Estimated by a model fitted to DFT

* zinc selenide (111)A/lead telluride (111) interface: estimated r²SCAN+rVV10 interfacial work of separation 0.4 J m-2
* P63/mmc Nb4AlC3(0001) on P-3m1 PtSe2(0001): estimated r²SCAN+rVV10 interfacial work of separation 2.3 J m-2
* titanium monosilicide (110)/titanium dioxide (101) [I4_1/amd] interface: estimated r²SCAN+rVV10 (remark: this method failed a lab check: work of separation) interfacial work of separation 1.2 J m-2
* lanthanum(111) on baddeleyite-structured zirconia(111): estimated r²SCAN+rVV10 (remark: this method failed a lab check: a work of adhesion's change between two substrates) interfacial work of separation 1.6 J m-2
* hafnium diboride (0001)/monoclinic molybdenum dioxide (10-1) interface: estimated r²SCAN+rVV10 interfacial work of separation 4 J m-2
* lutetium monosulfide (100)/indium phosphide (100) interface: estimated r²SCAN+rVV10 (remark: this method failed a lab check: work of separation) interfacial work of separation 1.4 J m-2
* iron platinum (001)/platinum(110) interface: estimated r²SCAN+rVV10 interfacial work of separation 5.7 J m-2
* rhenium(10-11)/copper(110) interface: estimated r²SCAN+rVV10 interfacial work of separation 3.9 J m-2
* ZnPtF6(01-12)/sodium nitrate (10-11) interface: estimated r²SCAN+rVV10 interfacial work of separation 0.5 J m-2
* SrP(10-10)/copper tantalum telluride (110) interface: estimated r²SCAN+rVV10 interfacial work of separation 1.3 J m-2
* arsenic telluride (100)/RbYS2(0001) interface: estimated r²SCAN+rVV10 interfacial work of separation 0.2 J m-2
* osmium(0001)/dinickel boride (101) interface: estimated r²SCAN+rVV10 interfacial work of separation 5.2 J m-2
* molybdenum(110)/V3S(110) interface: estimated r²SCAN+rVV10 interfacial work of separation 4.1 J m-2
* I41md NbAs(001) on Im-3m Fe(111): estimated r²SCAN+rVV10 interfacial work of separation 4.9 J m-2
* dinickel silicide (100)/PdCoO2(0001) interface: estimated r²SCAN+rVV10 interfacial work of separation 4.8 J m-2
* Pbcn W2C(010) on Pn-3m Ag2O(110): estimated r²SCAN+rVV10 (remark: this method failed a lab check: work of separation) interfacial work of separation 3.8 J m-2